Neither calculated nor measured, every value below is a machine-learned model's estimate of what the named method would find. Some random noise has been added.

The estimated HSE06 attachment energy (one extra neutral interstitial joining a neutral cluster, positive if bound) for a single O interstitial added to a single AlV defect in Ge is about 2.3 eV.
The entry for H at a site normally held by O adjacent to Cd on the Sn sublattice in rutile SnO2 records the estimated HSE06 binding energy (energy released when two neutral defects form a neutral pair) as 1.7 eV.
Estimated HSE06 puts the neutral-state binding energy for the Pt_i defect as a nearest neighbour of Li on a host lattice site in Ge (Fd-3m) at 3.17 eV.
[estimated r2SCAN] The best-site segregation energy for an interstitial N atom where NbS meets Si(001) (remark: an idealized interface) is -1.63 eV.
With exchange and correlation described by estimated HSE06, the pairing energy (isolated neutral defects minus neutral pair, positive if bound) for Ge containing one B atom in an interstitial position and an extra N atom between lattice sites as nearest neighbours is 2.8 eV.
The estimated HSE06 number for the binding energy (drop in energy from two distant neutral defects to one neutral pair) of the first-neighbour pair formed by substitutional Mg on the Ge site and a single C interstitial in germanium is about 2.23 eV.
[estimated r2SCAN] The bulk-to-interface segregation energy for substitutional Te located at the SiGe(110)/Hf2Cu boundary (remark: an idealized interface) is about -2.2 eV.
